Estimates for ideal, clean interfaces

film of TiB(101) [Pnma] on Th(110) [Fm-3m] | ML-predicted r²SCAN+rVV10 | interfacial work of separation: 3.22 J/m^2
Pnnm PtO2(100) on P213 FeSi(110) | ML-predicted r²SCAN+rVV10 | interfacial work of separation: 4.12 J/m^2
film of BiCuS2(100) [Pnma] on SrF2(111) [Fm-3m] | ML-predicted r²SCAN+rVV10 | interfacial work of separation: 0.41 J/m^2
film of ZrTe3(001) [P21/m] on TiAl3(001) [I4/mmm] | ML-predicted r²SCAN+rVV10 | interfacial work of separation: 1.79 J/m^2
film of PrB6(111) [Pm-3m] on Ba2Nb5O9(001) [P4/mmm] | ML-predicted r²SCAN+rVV10 | interfacial work of separation: 1.13 J/m^2
film of K2PdCl4(100) [P4/mmm] on TlAgTe(100) [Pnma] | ML-predicted r²SCAN+rVV10 | interfacial work of separation: 0.42 J/m^2
film of MoSi2(101) [I4/mmm] on Ti3InN(100) [Pm-3m] | ML-predicted r²SCAN+rVV10 | interfacial work of separation: 3.42 J/m^2
film of TiW(110) [Fd-3m] [bcc (110)] on RuTe2(110) [Pa-3] | ML-predicted r²SCAN+rVV10 (remark: this method failed a lab check: work of separation) | interfacial work of separation: 3.31 J/m^2